Compound & Symmetry & System & Method & Result \\
\hline
Al2ZnNiO5 & Cc & - & ML-DD-r2SCANH & excess of the smallest direct bandgap over the fundamental bandgap at the DD-r2SCANH level 0.043 eV \\
Li2CdSiO4 & Pmn21 & at 300 K & ML-r²SCAN & median phonon lifetime (heat-carrying modes) 23.0 ps \\